Ca5P4 [Cmce] was studied in ML-r²SCAN and r²SCAN+rVV10, where its wavenumber of the highest-lying longitudinal polar phonon equals 372 cm-1.
Al2Mg2O5 [P2_1/c] was studied in ML-r2SCAN, where its DOS effective mass m*_DOS (holes) equals 7.5 mₑ.
The point defect v_Ti in Mg2O8Ti3 [P4_332] (optimal growth conditions for forming the defect) was studied in ML-r²SCAN with HSE06 band edges (remark: further charges may be stable), where its energy of formation for net charge +1 with the electron chemical potential at the VBM equals 4.54 eV.
Heusler Co2MnGe(111) deposited on cubic scandium dodecaboride (111) was studied in ML-r²SCAN+rVV10, where its Φ(Co2MnGe) − Φ(ScB12) equals -1.83 eV.
Within ML-r²SCAN+rVV10, iridium(001)/barium fluoride (111) (fluorite structure) is found to have a vertical distance across the interface of 2.20 Å.
Within ML-r²SCAN shifted to the HSE06 gap, Ba3Br2N3Ta [P6_3cm] is found to have a birefringence in the long-wavelength limit of 0.046.
Li2CdSnSe4 [Pmn21] was studied in ML-r2SCAN, where its ε_0 − ε_∞ equals 2.94.
Rh5Sc3Si2 [P4/mbm] was studied in ML-r2SCAN, where its fraction of incident sunlight absorbed by an opaque specimen equals 44.0 %.
NiO4Se [P2_1/c] was studied in ML-r²SCAN+U, where its largest gap in the vibrational density of states (VDOS) equals 244 cm-1.
V on Bi's site in Bi2O3 [Ia-3] was studied in ML-HSE06 (remark: further charges may be stable), where its E_c − ε(-/0) equals 0.54 eV.
Within ML-r²SCAN+rVV10, cubic sodium selenide (111) deposited on cubic silicon(100) is found to have a shortest nearest-neighbour distance across the interface of 2.44 Å.
Within ML-r2SCAN, Nb6IrSn [Pm-3] is found to have a logarithmic volume derivative of the magnetic moment of 5.53.
Bi2F11FrRuTl2 [Fm-3m] was studied in ML-r²SCAN with spin–orbit coupling, where its conduction-band spin-splitting coefficient α equals 0.0000 eV Å.
Al3Ba2Cu4Zn [P-4m2] was studied in ML-r2SCAN, where its −ε′/ε″ (633 nm) equals 0.75.
Within ML-r2SCAN, TiCo2Sb2 [I4/mmm] is found to have an imaginary part of the dielectric function at 633 nm of 21.2.
Within ML-r2SCAN, As2Ga2O17Pd3Ra3 [P2_1/c] is found to have a reflectance in the transparent region below the gap of 0.131.